These calculated values have been blurred a little, so none is exact

| Compound | System | Theory | Remark | Result |
|---|---|---|---|---|
| α-Al2O3 | N occupying one O site paired with the C_Al substitutional defect at nearest-neighbour distance | approximate HSE06 | C_Al–N_O(-4) has rearranged away from the named sites; C_Al–N_O(-4) may not be converged; the host may rearrange around C_Al–N_O(-4) | ε(-3/-4) − E_V 7.95 eV |
| ferroelectric orthorhombic HfO2 | Si in place of one Hf atom next to substitutional Sr on the Hf sublattice | approximate HSE06 | the host may rearrange around Si_Hf–Sr_Hf(0) | E(0/-2) − E_VBM 2.02 eV |